Estimated by a model fitted to DFT

According to surrogate r2SCAN, Lu migration by the interstitial mechanism in Y3Al5O12 in Ia-3d (garnet, charge +3) has a migration barrier of 1.46 eV. According to estimated HSE06, interstitial carbon diffusion in cubic zinc selenide (ZnSe) in #216 (zinc-blende, 2- charge state) has a migration barrier of 1.11 eV. According to surrogate r2SCAN, vacancy-assisted diffusion of substitutional bromine on oxygen sites in tetragonal germanium dioxide (GeO2) in #136 (rutile, 3+ charge state) has a migration barrier of 2.59 eV. According to ML-predicted HSE06, interstitial iron diffusion in tetragonal titanium dioxide (TiO2) in #136 (rutile, 2+ charge state) has a migration barrier of 1.22 eV. According to ML-r2SCAN, interstitial niobium diffusion in rhombohedral alumina (Al2O3) in #167 (corundum, 5+ charge state) has a migration barrier of 4.58 eV. According to ML-predicted r2SCAN, Re migration by the vacancy mechanism in SiC in F-43m (3C, on C's site, paired with a vacancy of C, charge -1) has a migration barrier of 4.68 eV. At the ML-estimated r2SCAN level, interstitial titanium diffusion in cubic zinc sulfide (ZnS) in #216 (zinc-blende, 2+ charge state) shows a migration barrier of 1.24 eV. According to ML-r2SCAN, interstitial gold diffusion in monoclinic hafnium oxide (HfO2) in #14 (monoclinic, 1+ charge state) has a migration barrier of 2.38 eV. According to estimated r2SCAN, interstitial sulfur diffusion in cubic scandium oxide (Sc2O3) in #206 (bixbyite, 2- charge state) has a migration barrier of 1.87 eV. At the estimated HSE06 level, interstitial hafnium diffusion in cubic calcium fluoride (CaF2) in #225 (fluorite-type, neutral charge state) shows a migration barrier of 1.37 eV. According to ML-HSE06, Ta migration by the interstitial mechanism in ZnTe in F-43m (zinc-blende, charge +2) has a migration barrier of 1.51 eV. At the surrogate r2SCAN level, interstitial germanium diffusion in cubic cadmium telluride (CdTe) in #216 (zinc-blende, 2- charge state) shows a migration barrier of 0.81 eV.